ML estimates for possibly hypothetical materials (not calculations).

1. intermetallic Au2ZnSn2 (No. 59): ML-r2SCAN lowest unscreened intraband plasma energy over electric-field directions 5.45 eV
2. Mg2IrZn (Cmcm): ML-r2SCAN lowest unscreened intraband plasma energy over electric-field directions 3.32 eV